Machine-learning estimates, not calculations

* Pm-3n Cr3Si(110) on Pm-3m TbHg(110): surrogate r2SCAN+rVV10 W_sep 3.48 J m-2
* film of ZnSe(111)B on BaH₂(001): surrogate r2SCAN+rVV10 W_sep 1.46 J m-2
* film of ScB₂(11-20) on Zr₂Si(101): surrogate r2SCAN+rVV10 W_sep 3.22 J m-2
* film of Ni₃Ge(110) on Zr₉S₂(101): surrogate r2SCAN+rVV10 W_sep 4.56 J m-2
* film of Mg₂Si(111) on InSb(111)A: surrogate r2SCAN+rVV10 W_sep 1.01 J m-2
* film of Ti₃AlC(111) on Ti₂C(111): surrogate r2SCAN+rVV10 W_sep 6.05 J m-2
* film of VN(100) on CdBr₂(0001) [4H polytype]: surrogate r2SCAN+rVV10 (remark: this method failed a lab check: work of separation) W_sep 0.37 J m-2
* film of V₃S(101) on Hf₂S(0001): surrogate r2SCAN+rVV10 W_sep 3.82 J m-2
* Y(0001) on a Ta-terminated TaN(10−12) (tungsten carbide type) substrate: surrogate r2SCAN+rVV10 (remark: this method has passed no lab check, and failed one on pairs that react) W_sep 2.81 J m-2
* film of Nb₂AlC(0001) on FePt(100): surrogate r2SCAN+rVV10 W_sep 5.24 J m-2
* Ni(001) on MoC(10−11) (tungsten carbide structure): surrogate r2SCAN+rVV10 (remark: this method has passed no lab check, and failed one on pairs that react) W_sep 4.26 J m-2
* film of Ta₅B₆(010) on MnF₂(100): surrogate r2SCAN+rVV10 (remark: this method failed a lab check: work of separation) W_sep 1.46 J m-2
* La(001) on a Si-terminated X1 oxyorthosilicate-type La₂SiO₅(010) substrate: surrogate r2SCAN+rVV10 (remark: this method failed a lab check: a work of adhesion's change between two substrates) W_sep 1.16 J m-2
* film of Mo₃Te₄(01-12) on YZn(100): surrogate r2SCAN+rVV10 W_sep 1.85 J m-2
* P63/mmc Ho(10-10) on Cmcm TaB(001): surrogate r2SCAN+rVV10 W_sep 3.53 J m-2
* film of Ac(111) on RbAlF₄(001): surrogate r2SCAN+rVV10 (remark: this method failed a lab check: work of separation) W_sep 0.08 J m-2